Rough figures, taken from calculations and perturbed at random

Formula & Space group & Case & Theory & Remark & Result \\
\hline
α-Al2O3 & - & La_Al substitution paired with magnesium replacing an aluminum atom & approximate HSE06 & - & defect-pair binding energy for La_Al(0) + Mg_Al(-1) → La_Al–Mg_Al(-1) 0.13 eV \\
hexagonal La2O3 & - & first-neighbour pair formed by the La monovacancy and one Si atom in place of a host La atom & approximate HSE06 & the host may rearrange around Si_La–v_La(-4); Si_La–v_La(-4) may not be converged; Si_La–v_La can rearrange into a lower defect & binding energy (positive if they attract) (Fermi level at the conduction band's bottom) 0.11 eV \\
HfZrO4 & Pc & substitutional Ta on the Hf site paired with the Zr monovacancy at nearest-neighbour distance, an ordered alloy & approximate HSE06 & Ta_Hf–v_Zr can rearrange into a lower defect; v_Zr can rearrange into a lower defect & binding energy (positive if they attract) (Ta_Hf(0) + v_Zr(-4) → Ta_Hf–v_Zr(-4)) 0.23 eV \\
germanium & - & Bi at a site normally held by Ge and the C_Ge substitutional defect side by side & approximate HSE06 & - & binding energy associated with Bi_Ge(+1) + C_Ge(0) + e⁻ → Bi_Ge–C_Ge(0) 0.43 eV \\
crystalline InGaZnO4, with Ga and Zn ordered in rows & - & single W atom replacing In with the F-on-O substitution as its nearest neighbour & approximate HSE06 & - & binding energy (positive if they attract) (between neutral defects) -0.04 eV \\
monoclinic ZrO2 & - & Cl on O's site next to Sr on Zr's site & approximate HSE06 & - & binding energy (positive if they attract) (Cl_O(+1) + Sr_Zr(-2) → Cl_O–Sr_Zr(-1)) 1.05 eV \\
molybdenite (MoS2) & P63/mmc & vacant Mo site next to the S monovacancy & approximate HSE06 & - & neutral-state association energy 2.14 eV \\
zinc-blende GaAs & - & first-neighbour pair formed by the Be_Ga substitutional defect and a vacancy left by a missing Ga atom & approximate HSE06 & Be_Ga–v_Ga can rearrange into a lower defect; v_Ga can rearrange into a lower defect & binding energy (positive if they attract) (Fermi level at mid-gap) -0.72 eV \\